crystal	space group	case	theory	remark	result
BaNa2Li8Bi4	P21/m, monoclinic	-	ML-r²SCAN+rVV10	-	zero point energy 35.5 meV/atom
Mn2Fe2SiO8	Cmc21, orthorhombic	-	ML-DFT-HSE06	-	magnetisation 0.001 T
MgTa5Cr10Cu2	P-6	-	ML-DFT-r2SCAN	-	magnetisation 0.015 T
ordered AgInSe1.5S0.5	C2, monoclinic	P_In defect	ML-r²SCAN+rVV10 with HSE06 band edges	further charges may be stable	transition level below conduction band (+1/0) 0.40 eV
Ti5Bi5V2	C2/m, monoclinic	-	ML-DFT-r2SCAN	-	daylight through a 10 nm film 20.3 %
KCo2ScCl8	C2/m, monoclinic	-	ML-r²SCAN+U+rVV10	-	volume 26.9 Å³/atom
CrPd14Cu	P4/mmm, tetragonal	-	ML-DFT-r2SCAN	-	width of hyperbolic range 0.000 eV
CH7ScN9	C2/c, monoclinic	-	ML-r²SCAN+rVV10 shifted to the HSE06 gap	-	onset of direct absorption at 1 per μm 4.54 eV
Pd4AgAu5	P4/mmm, tetragonal	-	ML-DFT-r2SCAN	probably metallic, and in good metals electrons carry most of the heat	minimum lattice thermal conductivity 0.585 W/(m K)
Sc6SnS4	Cmcm, orthorhombic	-	ML-DFT-r2SCAN	-	elastic constant (C33) 163 GPa
LiYbBr4	I41/a	-	ML-DFT-HSE06	-	predicted least direct gap 2.18 eV
La2NiPt3Sn4	P-4m2, tetragonal	-	ML-DFT-r2SCAN	-	interband ε2 (3 eV) 9.3